Machine-learning estimates, not calculations

When I-43d Cu15Si4(110) on Fm-3m LaTe(100) is calculated with ML-predicted r²SCAN+rVV10, the interfacial work of separation is 1.88 J/m².